# Machine-learning estimates for known or invented materials

formula  theory  result
SnO(001)/Li₂O(111)  ML-r2SCAN+rVV10 with HSE06 band edges  valence band offset Ev(SnO) − Ev(Li₂O) 1.0 eV
BaO(100)/ScAlN₂(010) [wurtzite (10-10)], coincidence cell 2  ML-r2SCAN+rVV10 with HSE06 band edges  valence band offset Ev(BaO) − Ev(ScAlN₂) -1.1 eV
YCuO₂(10-10)/Ca₂SiO₄(110), coincidence cell 2  ML-r2SCAN+rVV10 with HSE06 band edges  valence band offset Ev(YCuO₂) − Ev(Ca₂SiO₄) 1.6 eV
Rb₂Se(111)/BaSnO₃(110), coincidence cell 2  ML-r2SCAN+rVV10 with HSE06 band edges  valence band offset Ev(Rb₂Se) − Ev(BaSnO₃) 2.6 eV
Si(110)/TlF(100)  ML-r2SCAN+rVV10 with HSE06 band edges  valence band offset Ev(Si) − Ev(TlF) 1.2 eV
ZrSe₂(0001)/Si(100)  ML-r2SCAN+rVV10 with HSE06 band edges  valence band offset Ev(ZrSe₂) − Ev(Si) 0.0 eV
Bi₂Sn₂O₇(110)/Y₂O₃(110)  ML-r2SCAN+rVV10 with HSE06 band edges  valence band offset Ev(Bi₂Sn₂O₇) − Ev(Y₂O₃) 0.3 eV
MgV₂O₆(001)/BeSe(110)  ML-r2SCAN+rVV10 with HSE06 band edges  valence band offset Ev(MgV₂O₆) − Ev(BeSe) -2.7 eV
BAs(110)/cubic CdS(100)  ML-r2SCAN+rVV10 with HSE06 band edges  valence band offset Ev(BAs) − Ev(CdS) 1.3 eV
RuSi(110)/Y₂O₃(110)  ML-r2SCAN+rVV10 with HSE06 band edges  valence band offset Ev(RuSi) − Ev(Y₂O₃) 3.5 eV
K₂PtCl₆(111)/BAs(110)  ML-r2SCAN+rVV10 with HSE06 band edges  valence band offset Ev(K₂PtCl₆) − Ev(BAs) -1.7 eV
monoclinic HfO₂(10-1)/Ge(110)  ML-r2SCAN+rVV10 with HSE06 band edges  valence band offset Ev(HfO₂) − Ev(Ge) -3.9 eV